Crystal & Space group & Method & Phonon free energy at 600 K [meV per atom] \\
\hline
zircon-type terbium orthoarsenate & - & ML-r²SCAN & -41 \\
monoclinic RbNaLiTlF$_6$ & Pc & ML-r²SCAN & -129 \\
monoclinic AuAsS$_2$ & Pm & ML-r²SCAN+rVV10 & -162 \\
orthorhombic Re$_2$O$_5$(SeO$_4$)$_2$ & Pba2 & ML-r²SCAN+rVV10 & -38 \\